Estimates, from a fitted model

Columns: ML-estimated lattice constant [angstroms]; ML-estimated thermal conductivity [W/mK]; ML-estimated volume per atom [Å³ per atom]; ML-estimated Young's modulus [GPa]; ML-estimated isotropic shear modulus [GPa]
ZrNi10O2 (P4/nmm): 5.494 17.3 11.2 213 79
thulium hafnate (Fd-3m, No. 227): 9.81 1.84 12.8 242 100
Al5Ni6 (P63/mcm, No. 193): 5.103 46.4 12.3 190 71
LuMn2 (Fd-3m, No. 227): 6.78 6.1 16.8 131 54
SrNi2O (R-3m): 4.072 14.0 15.6 108 41
LiTmGe (P-62m, No. 189): 6.54 2.84 19.5 121 54
Mn0.8Sb0.2O2 (P42/mnm, No. 136): 4.739 12.2 9.9 262 110
TaLa2 (I4/mmm, No. 139): 4.220 8.4 30 54 20
ScGaFe2 (Fm-3m, No. 225): 5.905 11.8 14.3 153 58
Mg3Cs (I-4m2, No. 119): 6.244 15.2 36 23.0 9
Al5Co6B2 (P-62m, No. 189): 6.95 30.8 11.0 272 110
H10MoO8 (P-421c): 7.89 1.60 9.4 25.6 10
LaSb0.17Bi0.83Te (P4/nmm, No. 129): 4.558 8.9 32 77 30
RhCdF6 (P42/m, No. 84): 5.356 2.09 13.6 40.6 16
Li24Ge136 (Fd-3m, No. 227): 10.28 14.6 20 91 38
Ir3SiZr (Pm-3m): 5.625 5.6 15.0 301 120